A fitted model's guesses for known or invented materials

Formula; Space group; Method; Shear elastic modulus [GPa]
Rh6Cu16Yb3Ca3; No. 107; ML-r²SCAN; 42.2
Sn4ZnPd3Ba2; No. 115; ML-r²SCAN; 23.6
Li14MgNi3N6; P31m; ML-r²SCAN; 37.8
Fe2Mn6Ti4B3O20; No. 14; ML-r2SCAN+U; 67